Rough figures, taken from calculations and perturbed at random

Task: estimate the approximate hybrid DFT (HSE06) result for lanthanum on the zirconium site paired with hafnium on the zirconium site (La$_{Zr}$–Hf$_{Zr}$) in m-zirconium oxide.
Answer: E$_b$ for Hf$_{Zr}$[0] + La$_{Zr}$[0] → (Hf$_{Zr}$-La$_{Zr}$)[0] (energy released on pairing) 0.25 eV